Machine-learning estimates, not calculations

formula  theory  remark  W_sep [J/m²]
hexagonal NbN(10-10)/Nb2GaC(10-10)  ML-predicted r2SCAN+rVV10  -  1.91
Pb(001) coating on CaWO4(001)  ML-predicted r2SCAN+rVV10  this method failed a lab check: a work of adhesion's change between two substrates  0.33
PrB6(111)/fcc Co(111)  ML-predicted r2SCAN+rVV10  -  2.97
CoAl(110) coating on NbO(110)  ML-predicted r2SCAN+rVV10  this method has passed no lab check, and failed one on pairs that react  2.93
fcc Co(110)/TlF3(101)  ML-predicted r2SCAN+rVV10  this method failed a lab check: work of separation  2.75
Cu3Au(111) coating on HfGeO4(112)  ML-predicted r2SCAN+rVV10  this method failed a lab check: a work of adhesion's change between two substrates  1.54
NdOBr(001)/orthorhombic SrZrO3(010)  ML-predicted r2SCAN+rVV10  -  0.48
Im-3m Cr(110) on Im-3m Na(110)  ML-predicted r2SCAN+rVV10  -  1.47